Estimated by a model fitted to DFT

The Ge_Zr–Sc_Hf center in HfZrO₄ (hafnium zirconate) (space group Pc) (alloy in an ordered configuration) was studied in ML-estimated HSE06 (remark: shallow levels aren't counted), where its charge-state transition level (0/1-) referenced to the VBM equals 0.93 eV.
Diffusion of interstitial Pd in ZnTe (zinc telluride) (q=0) was studied in ML-HSE06, where its migration barrier equals 0.34 eV.
Within ML-HSE06, Cd on Si's site next to Sb on Si's site in beta-Si3N4 (space group P63/m) (remark: shallow levels aren't counted) is found to have a charge-state transition level (0/1-) under the CBM of 4.62 eV.
Within estimated HSE06, the Si_Y–Beᵢ center in cubic yttrium(III) oxide is found to have a binding energy Eb (isolated defects minus complex) for Si_Y²⁻ + Beᵢ⁰ ⇌ (Si_Y–Beᵢ)²⁻ of 1.77 eV.
The C_O–Beᵢ center in monoclinic hafnium dioxide was studied in ML-predicted HSE06, where its binding energy Eb (isolated defects minus complex) for C_O⁰ + Beᵢ²⁺ ⇌ (C_O–Beᵢ)²⁺ equals 1.3 eV.
Within ML-estimated HSE06, the Ta_Ga–Va_Ga center in GaN (gallium mononitride) (remark: shallow levels aren't counted) is found to have a charge-state transition level (2+/1+) referenced to the VBM of 0.34 eV.
Fe migration by the interstitial mechanism in TiO2 (space group P42/mnm) (rutile, charge +4) was studied in ML-predicted r2SCAN, where its migration barrier equals 1.47 eV.
Within estimated HSE06, Ba on Al's site next to a vacancy of O in θ-Al2O3 (space group C2/m) (remark: shallow levels aren't counted) is found to have a charge-state transition level (1+/1-) referenced to the VBM of 4.45 eV.